Machine-learning estimates, not calculations

## I4/m Ti$_5$Te$_4$(110) deposited on I4/mmm Bi$_2$O$_2$Te(112)
ML-estimated r²SCAN+rVV10 results
remark: this method failed a lab check: work of separation
work of separation: 0.7 J/m²